Estimates from a network trained on simulations for known or invented materials (not calculations):

With ML-r²SCAN, we obtain for CaB3N4H (P21/c) a formation energy per atom of -1.2 eV per atom.

With ML-r²SCAN, we obtain for Li₂Sr₂AsP (#123) a formation energy per atom of -1.1 eV per atom.

With ML-r²SCAN, we obtain for Mg₂B₄Ir₅Ru₅Rh₇ (#99) a formation energy per atom of -0.2 eV per atom.

With ML-r²SCAN, we obtain for Ba₃In₃Ga (#26) a formation energy per atom of -0.6 eV per atom.

Calculations on CrSb₂ (#12) with ML-r²SCAN yield a formation energy per atom of 0.0 eV per atom.

Calculations on Ca7Pd2Pt6O25 (Fd-3m) with ML-r²SCAN yield a formation energy per atom of -1.6 eV per atom.

With ML-r²SCAN, we obtain for Y₂TaAl₆Zn₂Ni₁₉ (#160) a formation energy per atom of -0.4 eV per atom.

With ML-r²SCAN, we obtain for SrPt₂Si (#180) a formation energy per atom of -1.0 eV per atom.

Calculations on Ti₂V₄CoGa₃ (#160) with ML-r²SCAN yield a formation energy per atom of -0.3 eV per atom.

With ML-r²SCAN, we obtain for TiSiBi₁₆F₁₂ (#2) a formation energy per atom of -1.6 eV per atom.

With ML-r²SCAN+rVV10, we obtain for MnGa₂Se₂S₂ (#1) a formation energy per atom of -0.8 eV per atom.

With ML-r²SCAN, we obtain for MgCuSi₆Ni₈As₆ (#221) a formation energy per atom of -0.2 eV per atom.

Calculations on Sc3Cu8SbRh6 (I4/mmm) with ML-r²SCAN yield a formation energy per atom of -0.4 eV per atom.

With ML-r²SCAN, we obtain for SrZn₃Cr₂Ru₂O₁₂ (#1) a formation energy per atom of -1.8 eV per atom.

Calculations on K3Sc3Sb4 (I-43d) with ML-r²SCAN yield a formation energy per atom of -0.8 eV per atom.

Calculations on Ca₃Pt₈Al (#160) with ML-r²SCAN yield a formation energy per atom of -0.9 eV per atom.